A fitted model's guesses for real and hypothetical materials (not simulated directly):

1. trigonal H1 N2 Ta1 [P3m1, No. 156]: ML-HSE06 hybrid DFT predicted band gap 2.79 eV
2. BaSr2Cd3S6 [Cm], carriers: electrons: ML-HSE06 with spin-orbit coupling where it matters, over all directions electron band mass 0.30 m_0
3. monoclinic B4 Ba2 Se13 [P2₁/c, No. 14], Se-site N (N_Se): ML-HSE06 hybrid DFT (remark: further charges may be stable) (0/−) acceptor level above the valence band 0.80 eV
4. sodium bifluoride (01-12) [R-3m] on rubidium selenide (111) [Fm-3m]: ML-r2SCAN+rVV10 with HSE06 band edges valence band offset (NaHF₂ relative to Rb₂Se) -6.04 eV
5. SiO₂-MgO-Al₂O₃ glass (27.7 mol% MgO and 6.4 mol% Al₂O₃, balance SiO₂): ML-HSE06 hybrid DFT (remark: a learned potential made the glass) predicted gap with tail states 5.54 eV
6. monolayer SnS on Rh(111): ML-r2SCAN+rVV10 unrelaxed separation energy per unit area 2.05 J m⁻²
7. ruthenium (0001) [P6₃/mmc]/cadmium diphosphide (100) [Pna2₁] contact: ML-r2SCAN+rVV10 with HSE06 band edges (remark: this method failed a lab check) barrier height Φ_Bn 0.84 eV
8. BeCo on ZnO(0001): ML-r2SCAN with HSE06 band edges (remark: this method failed a lab check) barrier height Φ_Bn -0.86 eV
9. hexagonal S1 Sn3 Zr5 [P6₃/mcm, No. 193]: ML-r2SCAN meta-GGA B_0 120 GPa
10. Ta₀.₄₈Mg₀.₄₅B₀.₀₇OxNy glass (N/(N+O) = 0.08): ML-r2SCAN with HSE06's shift (remark: a learned potential made the glass; this method failed a lab check) predicted optical band gap (Tauc) 4.46 eV
11. monoclinic Ag2 Ba8 Te1 [C2/m, No. 12]: ML-r2SCAN meta-GGA ΔE_f -0.42 eV atom⁻¹
12. sodium tantalate/strontium titanate interface, coherently strained to (001)-oriented SrTiO₃: an ML model of a dielectric-dependent hybrid with spin–orbit coupling (remark: this method failed a lab check) valence band offset (NaTaO₃ relative to SrTiO₃) -0.59 eV